Machine-learning estimates, not calculations

Crystal  Method  Remark  Work of separation W_sep [J m-2]
Nb3Sn (100) [Pm-3n]/YSi (001) [Cmcm]  estimated r²SCAN+rVV10  -  3
TaB (010) [Cmcm]/TiSi2 (010) [Cmcm]  estimated r²SCAN+rVV10  -  4.8
Hf (10-11) [P63/mmc]/Ac (100) [Fm-3m]  estimated r²SCAN+rVV10  -  2.1
Mg (10-11) [P63/mmc]/RbTmS2 (10-14) [R-3m]  estimated r²SCAN+rVV10  this method failed a lab check: work of separation  0.8